RhPd3Pt2 (113) surface (space group P4/mmm, no. 123) by ML-DFT-r2SCAN → γ_surf 1.8 J m⁻²